Rough figures, taken from calculations and perturbed at random

- 4H-SiC, oxygen substituting for carbon paired with aluminum substituting for silicon (O$_\text{C}$–Al$_\text{Si}$): approximate HSE06 binding energy (positive if they attract) (Al_Si(-1) + O_C(+1) → Al_Si–O_C(0)) 0.75 eV
- gallium nitride (GaN), hydrogen interstitial paired with arsenic substituting for nitrogen (H$_\text{i}$–As$_\text{N}$): approximate HSE06 binding energy (positive if they attract) (Fermi level at the valence band's top) -0.51 eV